Estimated by a model fitted to DFT

Compound & Space group & System & Functional & Result \\
\hline
monoclinic HfO2 & P21/c & I on O's site next to interstitial Ni & ML-HSE06 hybrid DFT & pair binding energy (I_O⁺ + Niᵢ⁺ → (I_O-Niᵢ)²⁺, energy cost of separating the pair) 0.17 eV \\
m-zirconium oxide & - & Co–Li defect pair (Coᵢ–Liᵢ) & ML-HSE06 hybrid DFT & pair binding energy (Coᵢ⁺ + Liᵢ⁺ → (Coᵢ-Liᵢ)²⁺, energy cost of separating the pair) -0.02 eV \\
quartz (silicon dioxide) & P3₂21 & P–Li defect pair (P_Si–Liᵢ) & ML-estimated HSE06 hybrid DFT & pair binding energy (P_Si⁻ + Liᵢ⁻ → (P_Si-Liᵢ)²⁻, energy cost of separating the pair) 0.44 eV \\
corundum (aluminium oxide) & - & Fe at an interstitial site paired with vanadium at an interstitial site & surrogate HSE06 hybrid DFT & pair binding energy (Feᵢ⁰ + vanadiumᵢ⁰ → (Feᵢ-vanadiumᵢ)⁰, energy cost of separating the pair) 1.04 eV \\
β-silicon carbide & - & P–S defect pair (P_Si–S_C) & surrogate HSE06 hybrid DFT & pair binding energy (P_Si⁺ + S_C²⁺ → (P_Si-S_C)³⁺, energy cost of separating the pair) -1.47 eV \\
β-gallia & - & Sn–W defect pair (Sn_Ga–W_Ga) & ML-estimated HSE06 hybrid DFT & pair binding energy (Sn_Ga⁺ + W_Ga⁺ → (Sn_Ga-W_Ga)²⁺, energy cost of separating the pair) -0.38 eV \\
wurtzite AlN & P63mc & interstitial C next to interstitial K & estimated HSE06 hybrid DFT & pair binding energy (Cᵢ⁴⁺ + Kᵢ⁺ → (Cᵢ-Kᵢ)⁵⁺, energy cost of separating the pair) -1.54 eV \\
diamond cubic Si & Fd-3m & Ga on Si's site next to Pd on Si's site & estimated HSE06 hybrid DFT & pair binding energy (Ga_Si⁻ + Pd_Si²⁺ → (Ga_Si-Pd_Si)⁺, energy cost of separating the pair) 1.2 eV \\